Ta2SiRuW2 in P6_3mc, #186 | ML-r²SCAN | electron-phonon resistivity at 300 K: 66 μΩ cm
Bi(0001)–1L-MoTe2 interface | ML-r²SCAN+rVV10 | unrelaxed work of separation W_sep: 0.3 J m-2